Estimated by a model fitted to DFT

Q: What does ML-HSE06 give for the gallium-arsenic pair (Ga_Al–As_N) in w-AlN?
A: The binding energy E_b for (As_N-Ga_Al) (q = +2) from As_N (q = +2) + Ga_Al (q = 0) (> 0 is attractive) is 0.29 eV.

Task: estimate the ML-predicted HSE06 result for the zinc-fluorine pair (Zn_Si–F_O) in hafnon (HfSiO4) (remark: shallow levels aren't counted).
Answer: transition level ε(+2/+1) measured from the VBM 0.16 eV

Q: What does ML-estimated HSE06 give for the germanium-beryllium pair (Ge_Si–Be_Si) in α-quartz SiO2 in P3221 (remark: shallow levels aren't counted)?
A: The transition level ε(0/−1) measured from the VBM is 2.15 eV.

Q: What does ML-HSE06 give for interstitial N next to interstitial Na in 4H-SiC in P63mc?
A: The binding energy E_b for neutral defects (> 0 is attractive) is 2.45 eV.

Q: What does ML-estimated HSE06 give for the cobalt-phosphorus pair (Co_i–P_Zr) in ordered Hf0.5Zr0.5O2 in Pc (ordered alloy phase)?
A: The binding energy E_b for neutral defects (> 0 is attractive) is 1.56 eV.

Task: estimate the surrogate HSE06 result for the iron-sulfur pair (Fe_i–S_O) in monoclinic ZrO2 (remark: shallow levels aren't counted).
Answer: transition level ε(+2/+1) measured from the VBM 2.51 eV

Q: What does ML-predicted r2SCAN give for interstitial tellurium diffusion in zircon-type ZrSiO4 in I41/amd (q=+4)?
A: The migration barrier is 2.12 eV.

Q: What does estimated HSE06 give for the molybdenum-calcium pair (Mo_Ga–Ca_Ga) in hexagonal GaN?
A: The binding energy E_b for (Ca_Ga-Mo_Ga) (q = -1) from Ca_Ga (q = -1) + Mo_Ga (q = 0) (> 0 is attractive) is 0.19 eV.